BaCdY4O8 [Pmc21] by ML-r2SCAN -> effective mass (holes) 4 m0
HfSn3O5 [Pca21] by ML-r2SCAN -> effective mass (holes) 1.1 m0
Na9ScMo6O24 [R-3] by ML-r2SCAN -> effective mass (holes) 27 m0
Zn2SnO4 [Fd-3] by ML-r2SCAN -> effective mass (holes) 2.9 m0
K9Ba3Zn6Fe2F33 [P-1] by ML-r2SCAN+U -> effective mass (holes) 7 m0
Sc2GaSiI2Cl3 [R-3m] by ML-r2SCAN, averaged at 300 K, over all directions -> mean hole effective mass mh* 0.8 m0
Ca3SnO [Pnma] by ML-r2SCAN -> effective mass (holes) 0.17 m0
C3H6BiN9O [P21/c] by ML-r2SCAN+rVV10 -> effective mass (holes) 2.8 m0
MgO2 [I4/mmm] by ML-r2SCAN, averaged at 300 K, over all directions -> mean hole effective mass mh* 2.2 m0
Zn3S4 [P-1] by ML-r2SCAN -> effective mass (holes) 1.1 m0
B3N3H6Cl6 [Pnma] by ML-r2SCAN+rVV10 -> effective mass (holes) 5 m0
Na2CdWS4 [I-4] by ML-r2SCAN+U -> effective mass (holes) 2.5 m0
Ag2CdGeTe2S2 [C2] by ML-HSE06 with spin-orbit coupling where it matters, averaged at 300 K, over all directions -> direction-averaged hole mass from HSE06 0.6 m0
PbCd2I6 [R-3] by ML-r2SCAN+rVV10 -> effective mass (holes) 1.6 m0
Mn2AsSbO6 [P21/c] by ML-r2SCAN+U -> effective mass (holes) 7 m0
SrGdCuSe2S [Cmcm] by ML-r2SCAN -> effective mass (holes) 1.1 m0
CrAsS4 [P21/c] by ML-r2SCAN -> effective mass (holes) 2.2 m0
Ca2CdBiSb [Cmc21] by ML-r2SCAN+rVV10 -> effective mass (holes) 0.27 m0
SrLaMnRuO6 [Pc] by ML-r2SCAN+U -> effective mass (holes) 1.5 m0
MgHfGe3O9 [P-1] by ML-r2SCAN -> effective mass (holes) 3.2 m0
La5Nb3O15 [Pnc2] by ML-r2SCAN+rVV10 -> effective mass (holes) 6 m0
Ag2GeBi2S3F4 [P21/m] by ML-r2SCAN -> effective mass (holes) 1.0 m0
CsLi2Ca2Sn4BiP4 [P21/m] by ML-r2SCAN+rVV10 -> effective mass (holes) 0.5 m0
UTh2Se6 [Pmn21] by ML-r2SCAN+rVV10 -> effective mass (holes) 2.9 m0
HfTeS4 [P2/m] by ML-r2SCAN+rVV10 -> effective mass (holes) 0.5 m0
NaScSn2Cl8 [P2/m], carriers: holes by ML-HSE06 with spin-orbit coupling where it matters, averaged at 300 K, over all directions -> direction-averaged hole mass from HSE06 1.0 m0
Sr10Ca3Mg5S18 [C2/m] by ML-r2SCAN -> effective mass (holes) 1.4 m0
Sb3AsO6 [P21] by ML-r2SCAN+rVV10 -> effective mass (holes) 2.6 m0
Ba2In5Se2Cl4F5 [I213] by ML-r2SCAN+rVV10 -> effective mass (holes) 5 m0
C18H15ClO3 [P21] by ML-r2SCAN+rVV10 -> effective mass (holes) 10 m0
Be10H8ClCuN2S [P-1] by ML-r2SCAN+rVV10 -> effective mass (holes) 3 m0
Sb(CH3)(S3)2 [P-1] by ML-r2SCAN+rVV10 -> effective mass (holes) 2.6 m0